Approximate values: calculated results with some random noise added.

Approximate DFT-HSE06 predicts the E_bind for EF at the VBM (positive = bound) for an oxygen divacancy (Va_{O}–Va_{O}) in B4 ZnO (remark: v_O–v_O(+4) may not be converged) to be -1.47 eV.
For Al on Hf's site next to Ta on Hf's site in monoclinic HfO2 (P21/c), we find the approximate DFT-HSE06 (+/0) level relative to the valence band maximum to be about 0.82 eV.
What does approximate DFT-HSE06 give for the metastable (2−/3−) level's depth below the conduction band minimum of Ti substituting for Hf neighboring a vacant Hf site (Ti_{Hf}–Va_{Hf}) in m-HfO₂ (remark: the host may rearrange around Ti_Hf–v_Hf(-2); Ti_Hf–v_Hf can rearrange into a lower defect)? about 2.6 eV.
With exchange and correlation described by approximate dielectric-dependent hybrid+SOC, the conduction band offset ΔEc (positive if lower in β-Al₀.₇₅In₀.₂₅GaO₃) for the interface of β-In₀.₂₅Al₀.₇₅GaO₃ with β-Ga₁.₇₅Al₀.₂₅O₃ on a (2̄01) β-Al₀.₂₅In₀.₂₅Ga₁.₅O₃ substrate is about -0.4 eV.
With exchange and correlation described by approximate r2SCAN (VASP, on a learned potential's structure, coarse mesh), the per-defect segregation energy for a Σ13(320) grain boundary in Rh with S at interstitial site 1, Si at the roomy substitutional site and P at the tight substitutional site is about -0.9 eV.
For a ScRh₃/4H-SiC(0001) Schottky contact (remark: this method failed its lab check), the barrier height ΦBn expected from approximate r2SCAN with HSE06 band edges is about 1.33 eV.
With exchange and correlation described by approximate DFT-r2SCAN, the E_bind for (S_{As}–Va_{Ga})⁻ formed from S_{As}⁺ + Va_{Ga}²⁻ (positive = bound) for S substituting for As neighboring a vacant Ga site (S_{As}–Va_{Ga}) in CuAu-type In₀.₅Ga₀.₅As (alloy with ordered site occupancy) (remark: v_Ga can rearrange into a lower defect) is 1.1 eV.
This section concerns the a-Ga₀.₅Ta₀.₅O₁.₄₅N₀.₃₆/GaN interface (remark: a learned potential made the glass; this method failed a lab check: barrier for electrons), whose ΔEc (Ga₀.₅Ta₀.₅O₁.₄₅N₀.₃₆ relative to GaN) in approximate r2SCAN with hybrid band edges is 1.4 eV.
Entry for B substituting for Ga neighboring Mn substituting for Ga (B_{Ga}–Mn_{Ga}) in hexagonal GaN: approximate DFT-HSE06 E_bind for neutral defects (positive = bound) = about 0.9 eV.
The predicted segregation energy from bulk In₀.₅Al₀.₅P for Zn substituting for Al, Ga or In at the In₀.₅Al₀.₅P/In₀.₅Ga₀.₅P(001) interface (0.78·10¹⁴ at./cm²), using approximate DFT-r2SCAN, is about -0.11 eV.
Based on approximate r2SCAN+rVV10 with HSE06 band edges, the valence band offset ΔEv (positive if lower in LaOCl) for LaOCl on SiH (remark: this method failed a lab check: barrier for holes) is estimated at about 2.0 eV.
For a system consisting of 1L-MoSe₂ in contact with NbSe₂, the approximate r2SCAN+rVV10 unrelaxed work of adhesion is about 0.74 J m-2.
In approximate DFT-HSE06, the E_bind for neutral defects (positive = bound) associated with C substituting for N neighboring F substituting for N (C_{N}–F_{N}) in hexagonal GaN is 2.9 eV.
The approximate r2SCAN+rVV10 with HSE06 band edges value of the valence band offset ΔEv (positive if lower in SnSb₂Te₄) for a SnSb₂Te₄/In2Se3-oct van der Waals heterostructure (remark: unreliable, as it has next to no gap; this method failed a lab check: barrier for holes) is about -1.74 eV.
Approximate DFT-r2SCAN | Cl substituting for O neighboring F substituting for O (Cl_{O}–F_{O}) in sapphire (Al₂O₃) | lowest energy found at a separation of 3.96 Å relative to the nearest-neighbor pair (charge state +2) | about 0.0 eV
Note that the approximate r2SCAN+rVV10 with HSE06 band edges conduction band offset ΔEc (positive if lower in CdP₂) for P4mm BaTiO3(110) on Pna21 CdP2(100) is about -1.36 eV.
With approximate dielectric-dependent hybrid+SOC, the valence band offset ΔEv (positive if lower in LaAl₀.₅In₀.₅O₃) for Ba0.5Sr0.5Zr0.25Ti0.75O3/LaAl0.5In0.5O3 on SrTiO3(001) is about 0.09 eV.
